Machine-learning estimates, not calculations

ML-predicted DFT-HSE06 predicts that the Mo_Ge-Y_Ge associate in rutile germanium dioxide (P42/mnm) has a pair binding energy for Mo_Ge⁺¹ + Y_Ge⁻¹ ⇌ (Mo_Ge–Y_Ge)⁰ (positive means attraction) of 0.66 eV.
estimated DFT-HSE06 predicts that the B_Hf-Te_O associate in baddeleyite-type hafnium oxide (remark: shallow levels aren't counted) has a charge-state transition level (−3/−1) under the CBM of 0.28 eV.
ML-predicted DFT-r2SCAN predicts that Fe hopping between interstitial positions in AlN (aluminum nitride) (singly positive) has a migration barrier of 1.2 eV.
estimated DFT-r2SCAN gives Cr hopping between interstitial positions in rhombohedral yttrium oxyfluoride (R-3m) (doubly positive) a migration barrier of 2.13 eV.